Every entry in this file is a machine-learned estimate of what the listed functional would return, not a calculated or measured result. Some random noise has been added.

Our ML-predicted r²SCAN estimate of the segregation energy (minimum dopant energy over interface sites minus its energy within the semiconductor) for Be on the Si sublattice located at the silicon(111)/barium monogermanide boundary (remark: an idealized interface) is -1.35 eV.
For a single B interstitial at the interface that SiGe(110) forms with tantalum monoboride (remark: an idealized interface), the solute segregation energy (energy with the dopant at its preferred interface site less that with it in the semiconductor) expected from ML-predicted r²SCAN is -3.5 eV.
The short answer is that the ML-predicted r²SCAN segregation energy per dopant atom for the Pd_i defect at the boundary between silicon(110) and a film of rhenium (remark: an idealized interface) is -1.7 eV.
With ML-predicted r²SCAN, the best-site segregation energy for Al occupying one Si site placed at the triiron silicide (D03)-on-SiGe(110) interface (remark: an idealized interface) is -0.8 eV.
The predicted bulk-to-interface transfer energy (dopant energy at the best interface site minus that in the semiconductor) for the Ta interstitial at the interface between pentavanadium trisilicide and germanium(001) (remark: an idealized interface), using ML-predicted r²SCAN, is -4.1 eV.
The predicted bulk-to-interface transfer energy (dopant energy at the best interface site minus that in the semiconductor) for an interface between amorphous SiN0.52O1.22 and SiGe(001) containing Te occupying one Si site (remark: an idealized interface; a learned potential made the glass), using ML-predicted r²SCAN, is about -1.97 eV.
The short answer is that the ML-predicted r²SCAN segregation energy for the vanadium tetraphosphide (relaxed from COD 1536132)/SiGe(001) heterointerface hosting a single C interstitial (remark: an idealized interface) is -2.24 eV.
Question: For a substitutional P atom at the interface of iridium oxide on SiGe(001) (remark: an idealized interface), what is the segregation energy per dopant atom in ML-predicted r²SCAN? Answer: -1.6 eV.
In this work, the segregation energy (dopant energy at the best interface site minus that inside the semiconductor) for substitutional Bi on the Ge site in the interfacial region of pentaniobium trisilicide (relaxed from COD 1528784)/germanium(001) (remark: an idealized interface) at the ML-predicted r²SCAN level is -1.7 eV.
The interfacial segregation energy (energy at the preferred interface site, taking the semiconductor interior as zero) obtained with ML-predicted r²SCAN for the Al_Si substitutional defect placed at the VIr-on-silicon(111) interface (remark: an idealized interface) is -1.6 eV.
Going by ML-predicted r²SCAN, the segregation energy per atom (most stable interface position minus a position inside the semiconductor) for one Mo atom in an interstitial position at the buried interface of ruthenium dioxide-covered silicon(110) (remark: an idealized interface) should be about 0.5 eV.
Question: For Be occupying one Si site where iron tetraboride meets silicon(110) (remark: an idealized interface), what is the segregation energy (minimum dopant energy over interface sites minus its energy within the semiconductor) in ML-predicted r²SCAN? Answer: -1.81 eV.
